Estimated by a model fitted to DFT

[surrogate r2SCAN+rVV10] W(110) on top of B-ended TaB2(0001) (aluminium diboride structure) (remark: this method has passed no lab check, and failed one on pairs that react): work of separation = 4.97 J/m²
[surrogate r2SCAN+rVV10] NiO(100) covered by Ta2B(001) (remark: this method failed a lab check: work of separation): work of separation = 2.01 J/m²
[surrogate r2SCAN+rVV10] Cmcm TiSi2(010) on P42/nmc HfO2(001) (remark: this method failed a lab check: work of separation): work of separation = 2.31 J/m²
[surrogate r2SCAN+rVV10] CdTe(110) covered by YCu5(11-21) (remark: this method failed a lab check: work of separation): work of separation = 1.39 J/m²
[surrogate r2SCAN+rVV10] Fm-3m Pb(100) on P4/nmm BaHBr(001) (remark: this method failed a lab check: work of separation): work of separation = 0.27 J/m²
[surrogate r2SCAN+rVV10] SrHfO3(101) covered by AgIn5Se8(001): work of separation = 0.69 J/m²
[surrogate r2SCAN+rVV10] Pm-3m CoAl(111) on Pm-3n V3Ge(111): work of separation = 6.09 J/m²
[surrogate r2SCAN+rVV10] Ag2F(10-10) covered by IrGe(001): work of separation = 2.2 J/m²
[surrogate r2SCAN+rVV10] InAs(100) covered by MoSi2(001) (remark: this method failed a lab check: work of separation): work of separation = 1.66 J/m²
[surrogate r2SCAN+rVV10] Ru(0001) covered by LaZn(110): work of separation = 3.44 J/m²
[surrogate r2SCAN+rVV10] Im-3m Li(110) on Pm-3m HoTl(100): work of separation = 1.7 J/m²
[surrogate r2SCAN+rVV10] Sr(111) on top of Co-ended CoSi(111) (FeSi structure) (remark: this method has passed no lab check, and failed one on pairs that react): work of separation = 2.17 J/m²
[surrogate r2SCAN+rVV10] IrF3(0001) covered by As(0001) (remark: this method failed a lab check: work of separation): work of separation = 1.3 J/m²
[surrogate r2SCAN+rVV10] SrTiO3(100) covered by HoTl(100) (remark: this method failed a lab check: work of separation): work of separation = 3.4 J/m²
[surrogate r2SCAN+rVV10] BAs(110) covered by ZnAl2O4(110): work of separation = 1.71 J/m²
[surrogate r2SCAN+rVV10] Sr3V2O8(01-12) covered by ZrSe3(001): work of separation = 0.32 J/m²